ML-r²SCAN with HSE06's shift gives glassy Al$_{2}$O$_{3}$/SiO$_{2}$-doped La$_{2}$O$_{3}$ (14.6 mol% Al$_{2}$O$_{3}$ and 5.8 mol% SiO$_{2}$) (remark: a learned potential made the glass; this method failed a lab check) a predicted optical band gap E$_{g}$ from the Tauc plot of 5.12 eV.
ML-r²SCAN+rVV10 gives glassy SiO$_{2}$-HfO$_{2}$-P$_{2}$O$_{5}$-La$_{2}$O$_{3}$ (19.3 mol% HfO$_{2}$, 6.8 mol% P$_{2}$O$_{5}$ and 6.8 mol% La$_{2}$O$_{3}$, balance SiO$_{2}$) (remark: a learned potential made the glass) an E-modulus of 68 GPa.
ML-r²SCAN+rVV10 predicts that the Bi (0001)/MoSi$_{2}$N$_{4}$ monolayer junction has a W$_{ad}$ (unrelaxed) of 0.24 J/m^2.
ML-r²SCAN with HSE06 band edges predicts that the Nb$_{2}$Se$_{3}$–Si (111) interface (remark: this method failed a lab check) has a Schottky barrier Φ$_{n}$ of 0.44 eV.